Output of a DFT surrogate.

Crystal  Space group  Method  Result
TiNiPd  C2/m  ML-DFT (r2SCAN)  Drude plasma energy ħΩ_p 3.60 eV
NbV4Sb  C2/m  ML-DFT (r2SCAN)  Drude plasma energy ħΩ_p 2.44 eV
V12WOs3  P21/m  ML-DFT (r2SCAN)  Drude plasma energy ħΩ_p 4.70 eV
PdCr$_2$YO  Pmmm, orthorhombic  ML-DFT (r2SCAN)  Drude plasma energy ħΩ_p 2.56 eV
IrNdAs  Pnma, orthorhombic  ML-DFT (r2SCAN)  Drude plasma energy ħΩ_p 3.14 eV
Nb$_2$BN  Cmcm, orthorhombic  ML-DFT (r2SCAN)  intraband plasma energy at the r2SCAN level 4.89 eV
MoNb$_2$Ta  F$\bar{4}$3m, cubic  ML-DFT (r2SCAN)  Drude plasma energy ħΩ_p 8.33 eV
MgPd2ZnGa  P21/m, No. 11  ML-DFT (r2SCAN)  Drude plasma energy ħΩ_p 5.83 eV